F-doped hcp-Co at 700 K | ML-r2SCAN meta-GGA | free energy of segregation to grain boundaries: -1.12 eV
solid solution of niobium in gold at a temperature of 900 K | ML-r2SCAN meta-GGA | free energy of segregation to grain boundaries: -0.18 eV
O-doped hcp-Co at 900 K | ML-r2SCAN meta-GGA | free energy of segregation to grain boundaries: -0.84 eV
solid solution of cadmium in gold at a temperature of 650 K | ML-r2SCAN meta-GGA | free energy of segregation to grain boundaries: -0.23 eV
solid solution of magnesium in titanium at a temperature of 650 K | ML-r2SCAN meta-GGA | free energy of segregation to grain boundaries: -0.17 eV
solid solution of selenium in copper at a temperature of 650 K | ML-r2SCAN meta-GGA | free energy of segregation to grain boundaries: -0.81 eV
solid solution of sulfur in nickel at a temperature of 900 K | ML-r2SCAN meta-GGA | free energy of segregation to grain boundaries: -1.19 eV
Y in W at 400 K | ML-r2SCAN meta-GGA | free energy of segregation to grain boundaries: -1.85 eV